# Machine-learning estimates for possibly hypothetical materials

We ran ML-DD-r²SCANH with spin-orbit coupling on Y3Cu8SiSe14 [P23] and found that its offset of the lowest direct gap above the band gap computed with DD-r²SCANH is 0.032 eV.
When Sr2Nb3V3O16 (strontium niobium vanadium oxide) [R-3] is calculated with ML-r²SCAN+U, the DOS effective mass md* of the conduction band is 3.3 m_0.